Machine-learning estimates, not calculations

Calculations on Cu3Ge(100) on a CeO2(111) substrate with estimated r2SCAN+rVV10 (remark: this method failed a lab check: work of separation) yield a work of separation (WoS) of 0.94 J m⁻².
Calculations on Fd-3m LaRh2(110) on P63/mmc Ti2InN(0001) with estimated r2SCAN+rVV10 yield a work of separation (WoS) of 4.3 J m⁻².
With estimated r2SCAN+rVV10, we obtain for CdSnP2(101) on an InP(110) substrate a work of separation (WoS) of 0.97 J m⁻².
With estimated r2SCAN+rVV10, we obtain for P6/mmm ScB2(10-11) on Pmmn CuTe(001) a work of separation (WoS) of 0.91 J m⁻².
Calculations on Nb3Al2C(110) on a Ni(110) substrate with estimated r2SCAN+rVV10 yield a work of separation (WoS) of 4.53 J m⁻².
With estimated r2SCAN+rVV10, we obtain for rhombohedral Al2O3(11-23) on a BiOF(001) substrate a work of separation (WoS) of 1.14 J m⁻².
With estimated r2SCAN+rVV10, we obtain for YZn(111) on a RbLaS2(0001) substrate (remark: this method failed a lab check: work of separation) a work of separation (WoS) of 0.25 J m⁻².
Calculations on P42/mnm SnO2(101) on Ibam SiS2(100) with estimated r2SCAN+rVV10 yield a work of separation (WoS) of 0.26 J m⁻².